formula & symmetry & case & theory & remark & (0/−) thermodynamic transition level above the valence band edge [eV] \\
\hline
Ac$_2$Ag$_2$O$_2$TeSe & P4mm, #99 & Se-site vacancy (VSe) & ML-DD-RSH-CAM & further charges may be stable & 2.30 \\
LaOF (lanthanum oxyfluoride) & P4/nmm, #129 & Rb incorporated on the La sublattice (RbLa) & ML-HSE06 & further charges may be stable & 0.99 \\
La$_3$AgSiS$_7$ & P6$_3$, #173 & Si on the S site (SiS) & ML-HSE06 & further charges may be stable & 1.96 \\
Ca4SiN4 & P21/c & Zr on Si's site & ML-HSE06 & further charges may be stable & 2.78 \\
BPSe4 & I222 & B vacancy & ML-HSE06 & further charges may be stable & 0.69 \\
BaAl$_7$In$_{14}$Ga$_7$As$_{36}$ & Cc, #9 & In-site vacancy (VIn) & ML-HSE06 & further charges may be stable & 0.34 \\
AgZn$_3$InS$_5$ & P1, #1 & F incorporated on the S sublattice (FS) & ML-r2SCAN with HSE06 band edges & further charges may be stable & 1.86 \\
ScDyAg$_2$Se$_4$ & Cmm2, #35 & Ga incorporated on the Dy sublattice (GaDy) & ML-HSE06 & further charges may be stable; 4f levels left out & 1.12 \\
CaLaAgS$_3$ & Pnma, #62 & Ag on the La site (AgLa) & ML-DD-RSH-CAM & further charges may be stable & 0.55 \\
MgAlBO$_4$ & Imma, #74 & O-site vacancy (VO) & ML-DD-RSH-CAM & further charges may be stable & 8.27 \\
SrMg$_2$N$_2$ & P$\bar{3}$m1, #164 & Li incorporated on the Mg sublattice (LiMg) & ML-HSE06 & further charges may be stable & 0.37 \\
Be5Te3Se2 & I-4m2 & Sb on Te's site & ML-r2SCAN with HSE06 band edges & further charges may be stable & 0.77 \\